Values estimated by a neural network for real and hypothetical materials (not simulated directly)

[ML-r2SCAN with HSE06 band edges] SrSc2O4 (Fd-3m), V on Sc's site (remark: further charges may be stable): ε(0/-1) − E_v = 4.17 eV
[ML-HSE06] tetragonal yttrium fluorosulfide (P4/nmm, tetragonal), substitutional Eu impurity at the Y site (remark: further charges may be stable): ε(0/-1) − E_v = 1.54 eV
[ML-HSE06] cubic cadmium indate (Fd3̄m, cubic), antisite Cd on the In sublattice (remark: further charges may be stable): ε(0/-1) − E_v = 0.67 eV
[ML-PBE0] rhombohedral alumina (R3̄c, rhombohedral), substitutional Os impurity at the Al site (remark: further charges may be stable): ε(0/-1) − E_v = 6.40 eV
[ML-HSE06] monoclinic zinc metaphosphate (C2/c, monoclinic), substitutional Li impurity at the Zn site (remark: further charges may be stable): ε(0/-1) − E_v = 0.76 eV
[ML-r2SCAN+rVV10 with HSE06 band edges] rhombohedral CrSnSe₃ (R3̄, rhombohedral), Sn vacancy defect (remark: further charges may be stable): ε(0/-1) − E_v = 0.15 eV
[ML-HSE06] trigonal zirconium disulfide (P3̄m1, trigonal), substitutional Nb impurity at the Zr site (remark: further charges may be stable): ε(0/-1) − E_v = 1.47 eV
[ML-HSE06] cubic In₃AlAs₄ (P4̄3m, cubic), substitutional Mg impurity at the In site (remark: further charges may be stable): ε(0/-1) − E_v = 0.04 eV
[ML-HSE06] ReI3 (P21/m), S on I's site (remark: further charges may be stable): ε(0/-1) − E_v = 0.95 eV
[ML-r2SCAN with HSE06 band edges] tetragonal zinc orthotitanate, substitutional Cu impurity at the Zn site (remark: further charges may be stable): ε(0/-1) − E_v = 2.99 eV
[ML-r2SCAN+rVV10 with HSE06 band edges] tetragonal CdBeTe₂ (I4̄2d, tetragonal), substitutional Li impurity at the Cd site (remark: further charges may be stable): ε(0/-1) − E_v = 0.09 eV
[ML-HSE06] C (Fd-3m), B on C's site (remark: further charges may be stable): ε(0/-1) − E_v = 0.52 eV
[ML-r2SCAN+rVV10 with HSE06 band edges] ZrS3 (Cmcm), As on S's site (remark: further charges may be stable): ε(0/-1) − E_v = 1.23 eV
[ML-r2SCAN with HSE06 band edges] rhombohedral ZnAl₁₀O₁₆ (R3m, rhombohedral), substitutional N impurity at the O site (remark: further charges may be stable): ε(0/-1) − E_v = 2.00 eV
[ML-HSE06] orthorhombic CdSnAsP (I2₁2₁2₁, orthorhombic), substitutional In impurity at the Cd site (remark: further charges may be stable): ε(0/-1) − E_v = 1.11 eV
[ML-r2SCAN+rVV10 with HSE06 band edges] rhombohedral Bi₂Se₂S (R3m, rhombohedral), substitutional C impurity at the Bi site (remark: further charges may be stable): ε(0/-1) − E_v = 0.40 eV